Estimated by a model fitted to DFT

Compound; Theory; Remark; Work of separation [J m⁻²]
cubic Nb3Ge(100)/cubic ErAs(100) interface; ML-estimated r2SCAN+rVV10; -; 2.1
orthorhombic TiGe2(010)/hexagonal NbAu2(11-20) interface; ML-estimated r2SCAN+rVV10; -; 3
cubic RuSi(100)/cubic NaH(100) interface; ML-estimated r2SCAN+rVV10; -; 1.4
hexagonal Hf2S(10-10)/cubic MgO(100) interface; ML-estimated r2SCAN+rVV10; this method failed a lab check: work of separation; 0.4
orthorhombic V2B3(111)/tetragonal LaSF(001) interface; ML-estimated r2SCAN+rVV10; this method failed a lab check: work of separation; 1.3
orthorhombic Pd3Te2(010)/cubic KMgH3(100) interface; ML-estimated r2SCAN+rVV10; this method failed a lab check: work of separation; 0.8
tetragonal TiSb2(112)/tetragonal TiH2(101) interface; ML-estimated r2SCAN+rVV10; -; 1.8
rhombohedral PtCoO2(01-12)/cubic Ti3AlN(100) interface; ML-estimated r2SCAN+rVV10; -; 3.5
tetragonal TiAl(101)/rhombohedral InF3(01-12) interface; ML-estimated r2SCAN+rVV10; this method failed a lab check: work of separation; 2
tetragonal Hf3Ge2(111)/hexagonal AlN(10-10) interface; ML-estimated r2SCAN+rVV10; this method failed a lab check: work of separation; 2.7
cubic Pb(111)/cubic YZn(100) interface; ML-estimated r2SCAN+rVV10; -; 2
cubic Cu(111)/cubic YIr2(111) interface; ML-estimated r2SCAN+rVV10; -; 3.1
Sr(111)–antifluorite-structured Li2O(110) interface; ML-estimated r2SCAN+rVV10; this method failed a lab check: a work of adhesion's change between two substrates; 0.6
tetragonal Nb3Si(110)/cubic LaPd3(110) interface; ML-estimated r2SCAN+rVV10; -; 3.9
cubic Au(111)/SiO2(100) (I-42d) interface; ML-estimated r2SCAN+rVV10; this method failed a lab check: work of separation; 1.3
CuPd(110) on MoN(0001) (δ-MoN structure); ML-estimated r2SCAN+rVV10; this method has passed no lab check, and failed one on pairs that react; 2.6
cubic ScPd3(110)/cubic CuS2(110) interface; ML-estimated r2SCAN+rVV10; -; 3.2
Pnma SrNbO3(010) on P6322 Ni3N(10-11); ML-estimated r2SCAN+rVV10; -; 3
cubic Ta(110)/orthorhombic TiSi(001) interface; ML-estimated r2SCAN+rVV10; -; 4
orthorhombic Ni2Si(001)/monoclinic Ni3Sn4(001) interface; ML-estimated r2SCAN+rVV10; -; 2.7
Pm-3m YMg(100) on P-3m1 Sb2Te(0001); ML-estimated r2SCAN+rVV10; -; 2.8
tetragonal Cu2S(100)/tetragonal Si3Ge(112) [diamond structure (110)] interface; ML-estimated r2SCAN+rVV10; -; 1.1
cubic Co2MnSi(111)/orthorhombic BaPd(111) interface; ML-estimated r2SCAN+rVV10; -; 2.3
Cmc21 Si2N2O(010) on Imm2 SrSi6N8(100); ML-estimated r2SCAN+rVV10; -; 4.9